Task: estimate the ML-r2SCAN+rVV10 result for Cu(001) in contact with Ti-terminated Ti2GaC(0001) (211 MAX type) (remark: this method failed a lab check).
Answer: interfacial cleavage energy 4.29 J/m^2

Task: estimate the ML-r2SCAN+rVV10 result for La(001) on Mo2N(001) (anti-anatase structure) (remark: this method failed a lab check).
Answer: interfacial cleavage energy 2.72 J/m^2

Q: What does ML-r2SCAN+rVV10 give for W(110) in contact with LaInO3(100) (orthorhombic perovskite type) (remark: this method failed a lab check)?
A: The interfacial cleavage energy is 2.78 J/m^2.

Q: What does ML-r2SCAN+rVV10 give for Cu(001) in contact with BaWO4(101) (scheelite type) (remark: this method failed a lab check)?
A: The interfacial cleavage energy is 0.53 J/m^2.